Machine-learning estimates for materials that may not exist

crystal & symmetry & theory & plasma energy ħω_p [eV] \\
\hline
Mg$_4$Si$_4$Pd$_9$Au & C2/m, monoclinic & ML-r2SCAN & 4.34 \\
Rh$_8$Re$_2$Ga & P$\bar{1}$, triclinic & ML-r2SCAN & 3.16 \\